formula & space group & theory & ΔH$_{f}$ [eV per atom] \\
\hline
Ge$_{3}$Ir$_{8}$Sn$_{2}$Sr$_{4}$Y$_{3}$ & C2, #5 & ML-r²SCAN & -0.73 \\
Ba$_{2}$LiSn & Pnma, #62 & ML-r²SCAN & -0.53 \\